1. Ga2Al2Sb2O9 (Pbam): ML-DFT-r2SCAN (remark: without LO-TO splitting) highest zone-center phonon 914 cm⁻¹
2. Ba2Ge (Fm-3m): ML-DFT-r2SCAN (remark: without LO-TO splitting) highest zone-center phonon 105 cm⁻¹
3. TiP2 (P6/mmm): ML-DFT-r2SCAN (remark: without LO-TO splitting) highest zone-center phonon 429 cm⁻¹
4. ZnSiF6 (R-3): ML-r2SCAN+U (remark: without LO-TO splitting) highest zone-center phonon 752 cm⁻¹
5. Ru3W (P4/mmm): ML-DFT-r2SCAN (remark: without LO-TO splitting) highest zone-center phonon 224 cm⁻¹
6. KZn4SbO7 (P6_3mc): ML-DFT-r2SCAN (remark: without LO-TO splitting) highest zone-center phonon 720 cm⁻¹
7. Bi2GeS4 (R-3m): ML-r2SCAN+rVV10 (remark: without LO-TO splitting) highest zone-center phonon 276 cm⁻¹
8. Rb3HfV5CO20 (P-3m1): ML-DFT-HSE06 (remark: without LO-TO splitting) highest zone-center phonon 1316 cm⁻¹
9. Ta6Re9Ir3W2C20 (R-3m): ML-DFT-r2SCAN (remark: without LO-TO splitting) highest zone-center phonon 736 cm⁻¹
10. MgV3O8 (Cm): ML-r2SCAN+U (remark: without LO-TO splitting) highest zone-center phonon 978 cm⁻¹
11. LiZnInSe3 (Cm): ML-r2SCAN+rVV10 (remark: without LO-TO splitting) highest zone-center phonon 365 cm⁻¹
12. CsLiPuCl6 (Iba2): ML-r2SCAN+rVV10 (remark: without LO-TO splitting) highest zone-center phonon 345 cm⁻¹
13. Gd6AgCl10 (R32): ML-r2SCAN+rVV10 (remark: without LO-TO splitting) highest zone-center phonon 244 cm⁻¹
14. Sn19Sb4I4 (P-43n): ML-r2SCAN0 (remark: without LO-TO splitting) highest zone-center phonon 190 cm⁻¹
15. HgMgZnCl6 (P-31c): ML-DFT-r2SCAN (remark: without LO-TO splitting) highest zone-center phonon 318 cm⁻¹
16. GeSbSe2F (C2/m): ML-HSE06+D3 (remark: without LO-TO splitting) highest zone-center phonon 381 cm⁻¹